Estimates, from a fitted model

Each compound, then its ML-estimated index of refraction
Cs3Cr1.91Sb0.09Br9 is 2.0
potassium cobalt chloride KCoCl3 is 1.7
SnCl4 is 1.7
thulium scandium oxide TmScO3 is 2.1
Ba2H8S3N2O12 (P213) is 1.6
CeSr3P3 is 3.2
As2 B2 Cu1 H6 Se12 is 2.6
Cu0.033Zn0.297Mn0.541Sr0.129F2 is 1.5
Cs3Bi2I1.8Br7.2 is 2.2
I2 O1 is 3.1
NaH6ClO7 is 1.4
Br2 Cu1 H2 O7 is 1.8
Ni2SbN3 is 3.4
K1 Na2 O4 P1 is 1.5
Al2 F2 O4 Sn1 is 1.7
Li4 Mg2 O15 P2 S2 is 1.5